crystal & symmetry & case & theory & remark & result \\
\hline
YAlTe3 & Cmc21 & Al migration by the vacancy mechanism, charge: 1, path: the easiest & ML-HSE06 on a learned potential's paths & - & migration barrier 1.03 eV \\
rhombohedral Rb₂Ba₆Zn₁₁Co₉Pd₂ & R-3m & - & ML-r²SCAN+rVV10 & - & predicted band gap 0.00 eV \\
triclinic La₄Mo₅Te₃O₂₄ & P1 & - & ML-DFT-HSE06 & - & predicted band gap 2.53 eV \\
Cr in Cu at 850 K & - & - & ML-DFT-r2SCAN & - & free energy of segregation to grain boundaries -0.30 eV \\
BaHf0.75Ti0.25O3/PbZr0.75Sn0.25O3 on LaSc0.25In0.75O3(001) & - & - & an ML model of a dielectric-dependent hybrid + SOC & this method failed a lab check & hole barrier from the first layer into the second -0.85 eV \\
CaHfTa2O8 & C2/c & - & ML-DFT-HSE06 & - & formation energy -3.23 eV/atom \\
BaF₂(111)–Fe(110) interface & - & - & ML-r²SCAN+rVV10 with HSE06 band edges & - & electron barrier 2.87 eV \\
Pd3Pt10Au & C2/m & - & ML-DFT-r2SCAN & - & plasma frequency 5.04 eV \\
tetragonal Ru₂TlP₂ & I4/mmm & (110) surface plane & ML-RPBE & - & adsorption energy of N by RPBE 0.41 eV \\
tetragonal Hg₂Be₂ZnTe₅ & I-4m2 & - & ML-DFT-r2SCAN & - & formation energy -0.35 eV/atom \\
Fm-3m LiI(110) on Fm-3m TiN(100) & - & - & ML-r²SCAN+rVV10 & this method failed a lab check & work of separation 0.50 J/m² \\
a-As₃₃Zn₂₄Se₃₅Te₈ & - & - & ML-DFT-r2SCAN & a learned potential made the glass & static dielectric constant 14.2 \\